These calculated values have been blurred a little, so none is exact

formula	space group	case	theory	remark	migration barrier for 3D percolation [eV]
Y2O3	Ia-3	Cl migration by the vacancy mechanism, bixbyite, on O's site, paired with a vacancy of O, charge +1	approximate HSE	At the highest saddle the closed shell isn't the lowest electronic state; If the spin changes on the way, to 2 unpaired electrons, the barrier in r2SCAN could be as low as 2.29 eV	2.78